Values estimated by a neural network for materials that may not exist.

formula, theory, remark, reversible work per unit area to separate the interface into two free surfaces [J/m^2]
Pd(001) on PbO(001) (litharge structure), ML-r2SCAN+rVV10, this method failed a lab check, 1.35
RuAl (110)/Ta2O5 (110) stack, ML-r2SCAN+rVV10, this method failed a lab check, 1.33
Sn(100) on SiC(110) (zinc blende structure), ML-r2SCAN+rVV10, this method failed a lab check, 1.77
Sb (0001)/CuAlO2 (01−12) stack, ML-r2SCAN+rVV10, this method failed a lab check, 0.45
Cu(111) on Y-ended YB2(0001) (aluminium diboride structure), ML-r2SCAN+rVV10, this method failed a lab check, 3.17
Ca (111)/HfN (110) stack, ML-r2SCAN+rVV10, this method failed a lab check, 2.69
Ni(111) on AlF3(01−12) (rhombohedral trifluoride structure), ML-r2SCAN+rVV10, this method failed a lab check, 0.44
Ni (001)/corundum-type Ga2O3 (11−20) stack, ML-r2SCAN+rVV10, this method failed a lab check, 2.01
Ag(001) on Mg2SiO4(100) (olivine structure), ML-r2SCAN+rVV10, this method failed a lab check, 0.80
Ru(0001) on LiYF4(112) (scheelite structure), ML-r2SCAN+rVV10, this method failed a lab check, 0.62
Zn (0001)/Nb2O5 (111) stack, ML-r2SCAN+rVV10, this method failed a lab check, 0.51
Nb (110)/Sc2Si2O7 (111) stack, ML-r2SCAN+rVV10, this method failed a lab check, 1.76